Learned estimates of DFT results for known or invented materials:

ReNb2Ta3 (No. 65); ML-DFT-r2SCAN; unscreened plasma frequency 6.85 eV
Cu12Ni3Te4S14 (P3m1); ML-DFT-r2SCAN; unscreened plasma frequency 2.12 eV
HAgAu4In2 (No. 44); ML-DFT-r2SCAN; unscreened plasma frequency 6.75 eV
SmPd2In4 (P-6m2); ML-DFT-r2SCAN; unscreened plasma frequency 4.59 eV
In8CoLa2 (No. 123); ML-DFT-r2SCAN; unscreened plasma frequency 3.84 eV
CoMn2Si (No. 139); ML-DFT-r2SCAN; unscreened plasma frequency 3.23 eV
Mn2RhY2 (No. 12); ML-DFT-r2SCAN; unscreened plasma frequency 1.88 eV
AlTc3Mo2W (No. 47); ML-DFT-r2SCAN; unscreened plasma frequency 4.66 eV
V2Ni (No. 139); ML-r2SCAN, from the Fermi surface; average plasma frequency 4.36 eV
Bi6IrCo (No. 162); ML-r2SCAN+rVV10; unscreened plasma frequency 2.27 eV
Lu2BeNbZn2Fe (I4/mmm); ML-DFT-r2SCAN; unscreened plasma frequency 3.21 eV
LaFeNiSi2 (I-4m2); ML-DFT-r2SCAN; unscreened plasma frequency 2.64 eV
ScPd4Te (No. 65); ML-DFT-r2SCAN; unscreened plasma frequency 4.14 eV
Al4Rh2Zn (No. 166); ML-DFT-r2SCAN; unscreened plasma frequency 6.17 eV
Y2CoSn6 (Cmmm); ML-DFT-r2SCAN; unscreened plasma frequency 4.02 eV
Pt6Sn2MgCa7 (No. 216); ML-DFT-r2SCAN; unscreened plasma frequency 2.42 eV
ScNi4Cd5Sn5 (Cmmm); ML-DFT-r2SCAN; unscreened plasma frequency 4.08 eV
Al2RhZr (No. 63); ML-DFT-r2SCAN; unscreened plasma frequency 4.08 eV
AlRh3Sc4 (No. 123); ML-DFT-r2SCAN; unscreened plasma frequency 3.81 eV
Sr4Au3 (No. 12); ML-r2SCAN+rVV10; unscreened plasma frequency 2.88 eV
Ti5Ca2Ge4 (No. 69); ML-DFT-r2SCAN; unscreened plasma frequency 1.81 eV
AgCo28Fe4Ga40Zn7 (No. 1); ML-DFT-r2SCAN; unscreened plasma frequency 1.82 eV
FeHf4N2 (No. 166); ML-DFT-r2SCAN; unscreened plasma frequency 2.72 eV
Ta2Ti5Fe2IrRh (I-4m2); ML-DFT-r2SCAN; unscreened plasma frequency 3.46 eV
CoInY3Si (No. 227); ML-DFT-r2SCAN; unscreened plasma frequency 1.94 eV
La2Au3Si (Pmm2); ML-DFT-r2SCAN; unscreened plasma frequency 3.54 eV
AuPtPd5Ga6La (No. 35); ML-DFT-r2SCAN; unscreened plasma frequency 4.19 eV
InRh2Ba2Si (No. 99); ML-r2SCAN+rVV10; unscreened plasma frequency 2.61 eV
LiLaAlGe2 (P3m1); ML-DFT-r2SCAN; unscreened plasma frequency 3.73 eV
Au2LaSr3 (No. 12); ML-DFT-r2SCAN; unscreened plasma frequency 2.03 eV
InLaNi (Cmcm); ML-DFT-r2SCAN; unscreened plasma frequency 3.36 eV
BaCaAgAu (Amm2); ML-DFT-r2SCAN; unscreened plasma frequency 3.80 eV